Surrogate-model predictions for materials that may not exist (not first-principles results).

With ML-r2SCAN meta-GGA, we obtain for a (0001)-oriented surface of Li<sub>2</sub>In<sub>9</sub>Ge<sub>3</sub>Au<sub>6</sub> [R-3m, rhombohedral] a work function φ of 3.8 eV. With ML-r2SCAN meta-GGA, we obtain for a (113)-oriented surface of Mg<sub>4</sub>AuIn [Pmmm, orthorhombic] a work function φ of 3.8 eV. With ML-r2SCAN meta-GGA, we obtain for a (411)-oriented surface of Ni<sub>8</sub>Si [I4/mmm, tetragonal] a work function φ of 4.7 eV. Calculations on a (110)-oriented surface of Ba<sub>8</sub>LaMg<sub>7</sub>PtPb<sub>7</sub> [I-42m, tetragonal] with ML-r²SCAN+rVV10 yield a work function φ of 2.6 eV.